Properties predicted by machine learning (not simulated directly):

Within ML-r2SCAN+U, the osmium–tantalum anti-site defect pair in OsTaF₆ (Fm-3m) (charge: 0) is found to have a formation energy of a close antisite pair of 1.18 eV.
The magnesium–scandium anti-site defect pair in Sc₃MgRh₂ (P4/mmm) (charge: 0) was studied in ML-r2SCAN, where its formation energy of a close antisite pair equals 0.63 eV.
Within ML-r2SCAN, the hafnium–silicon anti-site defect pair in HfSiSe (hafnium silicon selenide) (P4/nmm) (charge: 0) is found to have a formation energy of a close antisite pair of 4.82 eV.
Within ML-r2SCAN, the rhodium–iridium anti-site defect pair in RhIr₂Pt (R3m) (charge: 0) is found to have a formation energy of a close antisite pair of -0.21 eV.
The tin–chromium anti-site defect pair in Cr₂SnC (P6₃/mmc) (charge: 0) was studied in ML-r2SCAN, where its formation energy of a close antisite pair equals 3.02 eV.
The magnesium–zinc anti-site defect pair in MgZn₂O₃ (Cc) (charge: 0) was studied in ML-r2SCAN, where its formation energy of a close antisite pair equals 0.04 eV.
Within ML-r2SCAN, the titanium–silicon anti-site defect pair in TiSi₃O₈ (P3₂21) (charge: 0) is found to have a formation energy of a close antisite pair of 0.31 eV.
The silicon–zirconium anti-site defect pair in ZrSi₂ (zirconium disilicide) (P6₄22) (charge: 0) was studied in ML-r2SCAN, where its formation energy of a close antisite pair equals 4.08 eV.
The copper–tantalum anti-site defect pair in Cu₃TaSe₄ (copper tantalum selenide) (P-43m) (charge: 0) was studied in ML-r2SCAN, where its formation energy of a close antisite pair equals 3.20 eV.
The germanium–aluminum anti-site defect pair in LaAlGe₃ (I4mm) (charge: 0) was studied in ML-r2SCAN, where its formation energy of a close antisite pair equals 0.53 eV.
The carbon–palladium anti-site defect pair in V₃PdC (C2/m) (charge: 0) was studied in ML-r2SCAN, where its formation energy of a close antisite pair equals 3.52 eV.
Within ML-r2SCAN, the scandium–germanium anti-site defect pair in Sc₃Ge₂ (R3m) (charge: 0) is found to have a formation energy of a close antisite pair of 4.09 eV.
Within ML-r2SCAN, Cr and Mo on each other's sites in Mo5Cr22 (Fdd2) (charge: 0) is found to have a formation energy of a close antisite pair of -0.13 eV.
Ag and Nb on each other's sites in AgNbSe3 (Cmcm) (charge: 0) was studied in ML-r2SCAN, where its formation energy of a close antisite pair equals 3.26 eV.
The zirconium–zinc anti-site defect pair in Y₂Zr₈Al₈Zn₃ (R-3m) (charge: 0) was studied in ML-r2SCAN, where its formation energy of a close antisite pair equals 1.64 eV.
Within ML-r2SCAN, Cu and O on each other's sites in CuIr2O6 (P321) (charge: 0) is found to have a formation energy of a close antisite pair of 4.28 eV.
Within ML-r2SCAN, Al and Sn on each other's sites in Al4SnGe2S3 (P-4m2) (charge: 0) is found to have a formation energy of a close antisite pair of 0.90 eV.
The aluminum–niobium anti-site defect pair in NbAl₃ (niobium trialuminide) (P6/mmm) (charge: 0) was studied in ML-r2SCAN, where its formation energy of a close antisite pair equals 3.17 eV.
The magnesium–ruthenium anti-site defect pair in Nd₂MgRuO₆ (P2₁/c) (charge: 0) was studied in ML-r2SCAN, where its formation energy of a close antisite pair equals 0.86 eV.
Within ML-r2SCAN, the molybdenum–strontium anti-site defect pair in SrMo₃O₁₀ (P2₁/c) (charge: 0) is found to have a formation energy of a close antisite pair of 5.55 eV.
Within ML-r2SCAN+U, the tin–vanadium anti-site defect pair in Ba₄Sn₃VO₁₂ (I4/mmm) (charge: 0) is found to have a formation energy of a close antisite pair of 0.13 eV.
Within ML-r2SCAN, the ruthenium–aluminum anti-site defect pair in Ru₂Al₃ (Pbcn) (charge: 0) is found to have a formation energy of a close antisite pair of 2.18 eV.
Within ML-r2SCAN+rVV10, the bismuth–tellurium anti-site defect pair in Bi₂Te₂S (R-3m) (charge: 0) is found to have a formation energy of a close antisite pair of 1.64 eV.
Within ML-r2SCAN, the titanium–carbon anti-site defect pair in Ti(CO₃)₂ (titanium(IV) carbonate) (I-42d) (charge: 0) is found to have a formation energy of a close antisite pair of 2.13 eV.
The bismuth–nickel anti-site defect pair in BiNi₃Al₄ (P2₁/m) (charge: 0) was studied in ML-r2SCAN, where its formation energy of a close antisite pair equals 2.62 eV.
The indium–yttrium anti-site defect pair in YInO₃ (yttrium indium oxide) (Pmmn) (charge: 0) was studied in ML-r2SCAN, where its formation energy of a close antisite pair equals 0.67 eV.
Within ML-r2SCAN, the germanium–osmium anti-site defect pair in Os₃Ge (P6₃/mmc) (charge: 0) is found to have a formation energy of a close antisite pair of 1.12 eV.
Within ML-r2SCAN, the aluminum–lanthanum anti-site defect pair in LaAl₃N₄ (Cm) (charge: 0) is found to have a formation energy of a close antisite pair of -1.02 eV.
The aluminum–zinc anti-site defect pair in ErZn₁₁Al (C2/m) (charge: 0) was studied in ML-r2SCAN, where its formation energy of a close antisite pair equals -0.07 eV.
Within ML-r2SCAN, the nickel–scandium anti-site defect pair in Heusler ScNi₂Al (charge: 0) is found to have a formation energy of a close antisite pair of 2.10 eV.
The cobalt–nitrogen anti-site defect pair in CoN₂P₃ (Imm2) (charge: 0) was studied in ML-r2SCAN, where its formation energy of a close antisite pair equals 2.98 eV.
Within ML-r2SCAN, Ag and Ba on each other's sites in Ba3Na2Mn16Ag3P13 (Pmmm) (charge: 0) is found to have a formation energy of a close antisite pair of 2.06 eV.